Estimates for ideal, clean interfaces

surrogate r2SCAN+rVV10 gives Cmcm SrSn(111) on Pm-3m LaCd(110) a work of separation of 1.5 J/m².

surrogate r2SCAN+rVV10 predicts that BaSnO<sub>3</sub>(100)/KSnAs(10-10) has a work of separation of 1.3 J/m².

surrogate r2SCAN+rVV10 predicts that Pmmn RuB2(110) on Pnma HfSi(110) has a work of separation of 3.4 J/m².

surrogate r2SCAN+rVV10 predicts that HfSi<sub>2</sub>(010)/Ti<sub>3</sub>Al(10-10) has a work of separation of 4.3 J/m².

surrogate r2SCAN+rVV10 gives Li(110)/RuAs<sub>2</sub>(101) (remark: this method failed a lab check: work of separation) a work of separation of 2.3 J/m².

surrogate r2SCAN+rVV10 predicts that P-6m2 MoP(0001) on F-43m InSb(111)A (remark: this method failed a lab check: work of separation) has a work of separation of 3.1 J/m².

surrogate r2SCAN+rVV10 gives TaAs(001)/Ta<sub>3</sub>Al<sub>2</sub>C(100) a work of separation of 4.4 J/m².

surrogate r2SCAN+rVV10 gives La(001) on TiO2-ended BaTiO3(001) (cubic perovskite structure) (remark: this method failed a lab check: a work of adhesion's change between two substrates) a work of separation of 2.5 J/m².

surrogate r2SCAN+rVV10 gives tetragonal MoO<sub>2</sub>(001)/TaB<sub>2</sub>(10-12) a work of separation of 2.6 J/m².

surrogate r2SCAN+rVV10 gives P4/mmm FeNi(100) on F-43m CdS(100) (remark: this method failed a lab check: work of separation) a work of separation of 2 J/m².

surrogate r2SCAN+rVV10 gives BaO(100)/Bi<sub>2</sub>MoO<sub>6</sub>(100) a work of separation of 0.8 J/m².

surrogate r2SCAN+rVV10 gives Fm-3m Cu(110) on P63/mmc Tc(10-11) a work of separation of 3.9 J/m².

surrogate r2SCAN+rVV10 predicts that P21/m ZrTe3(001) on P6/mmm ZrB2(11-20) has a work of separation of 1.2 J/m².

surrogate r2SCAN+rVV10 predicts that IrO<sub>2</sub>(100)/Mo<sub>3</sub>B<sub>2</sub>(110) has a work of separation of 5 J/m².

surrogate r2SCAN+rVV10 gives Pna21 MgSiN2(010) on Pnma Sr2Si(001) a work of separation of 1.1 J/m².

surrogate r2SCAN+rVV10 predicts that ThNi<sub>2</sub>(0001)/PtAl(100) has a work of separation of 3.6 J/m².

surrogate r2SCAN+rVV10 predicts that InAs(100)/Cu<sub>2</sub>ZnGeTe<sub>4</sub>(001) has a work of separation of 1.1 J/m².

surrogate r2SCAN+rVV10 gives hexagonal C(0001)/Ba<sub>3</sub>W<sub>2</sub>O<sub>9</sub>(11-20) (remark: this method failed a lab check: work of separation) a work of separation of 0.4 J/m².

surrogate r2SCAN+rVV10 gives SrSn(001)/CuAl<sub>2</sub>(101) a work of separation of 1.4 J/m².

surrogate r2SCAN+rVV10 predicts that P4/nmm LaCuOS(001) on I41/amd BaCu2O2(001) has a work of separation of 1.9 J/m².

surrogate r2SCAN+rVV10 predicts that P4/mmm FeNi(001) on P63/mmc Zn(0001) has a work of separation of 2.9 J/m².

surrogate r2SCAN+rVV10 gives ScGe(001)/ZrTe(11-20) a work of separation of 1.4 J/m².

surrogate r2SCAN+rVV10 predicts that Im-3m Mo(100) on R-3c TeO3(01-12) (remark: this method failed a lab check: work of separation) has a work of separation of 6.1 J/m².

surrogate r2SCAN+rVV10 gives Im-3m Cr(110) on P63/mmc Pt2B(10-10) a work of separation of 4.7 J/m².

surrogate r2SCAN+rVV10 gives K(100)/Na<sub>2</sub>Te(110) (remark: this method failed a lab check: work of separation) a work of separation of 0.3 J/m².

surrogate r2SCAN+rVV10 gives Be(0001) on Ta2O5(110) (B-type pentoxide structure) (remark: this method failed a lab check: a work of adhesion's change between two substrates) a work of separation of 1.1 J/m².

surrogate r2SCAN+rVV10 predicts that Pmmn Cu3Al(001) on P63/mmc BN(0001) (remark: this method failed a lab check: work of separation) has a work of separation of 0.5 J/m².

surrogate r2SCAN+rVV10 gives Ba(110) on ZrSiO4(100) (zircon structure) (remark: this method failed a lab check: a work of adhesion's change between two substrates) a work of separation of 1 J/m².

surrogate r2SCAN+rVV10 gives LaNi<sub>2</sub>(110)/Pd<sub>16</sub>S<sub>7</sub>(110) a work of separation of 3.5 J/m².

surrogate r2SCAN+rVV10 predicts that Bi(0001) on Mo5Si3(101) (W5Si3 structure) (remark: this method has passed no lab check, and failed one on pairs that react) has a work of separation of 1.7 J/m².

surrogate r2SCAN+rVV10 predicts that AuSn<sub>4</sub>(010)/RuO<sub>2</sub>(110) has a work of separation of 1.7 J/m².

surrogate r2SCAN+rVV10 predicts that Cu<sub>3</sub>Au(111)/Bi(0001) has a work of separation of 1.1 J/m².